These calculated values have been blurred a little, so none is exact

monoclinic HfO2, Lu on Hf's site next to S on O's site / approximate HSE06 (remark: Lu_Hf–S_O(+7) may not be converged; the host may rearrange around Lu_Hf–S_O(+5); Lu_Hf–S_O(+5) may not be converged; a level of Lu_Hf–S_O may be missing) / CBM-referenced depth of ε(+7/+5): 5.14 eV
InGaZnO4 (P2/m), Li_Zn-F_i pair, an ordered alloy / approximate HSE06 (remark: Li_Zn–F_i(0) can rearrange into a lower defect; Li_Zn–F_i can rearrange into a lower defect) / transition level below conduction band (+1/0): 2.66 eV
bixbyite In2O3 (Ia-3), W_In substitution beside C substituting for O / approximate HSE06 (remark: C_O–W_In(+6) has rearranged away from the named sites; the host may rearrange around C_O–W_In(+6); C_O–W_In(+6) may not be converged; C_O–W_In(+5) has rearranged away from the named sites; the host may rearrange around C_O–W_In(+5); C_O–W_In(+5) may not be converged; a level of C_O–W_In may be missing) / charge transition level (+6/+5) below the conduction band minimum: 1.76 eV
rock-salt MgO, nearest-neighbor pair of Ti in place of one Mg atom and Al at a Mg site / approximate HSE06 / transition level below conduction band (+3/+2): 3.66 eV
HfZrO4 (Pc), Sr atom occupying a Hf site next to Y in place of one Zr atom, an ordered alloy / approximate HSE06 (remark: the host may rearrange around Sr_Hf–Y_Zr(+1); the host may rearrange around Sr_Hf–Y_Zr(0)) / +1/0 level below the conduction band minimum: 5.46 eV
wurtzite AlN, Ge on Al's site next to a vacancy of N / approximate HSE06 (remark: Ge_Al–v_N(-4) may not be converged; a lower state of Ge_Al–v_N(-3) may be missing) / distance of the -3/-4 level below the conduction band: -0.02 eV
bixbyite Y2O3, F_O-V_O complex / approximate HSE06 / transition level below conduction band (+2/+1): 1.62 eV
4H-SiC, Be at a Si site / approximate HSE06 / CBM-referenced depth of ε(0/-1): 2.41 eV
diamond cubic Si (Fd-3m), substitutional Ge on the Si site directly beside one F atom in an interstitial position / approximate HSE06 / distance of the +1/-1 level below the conduction band: 0.55 eV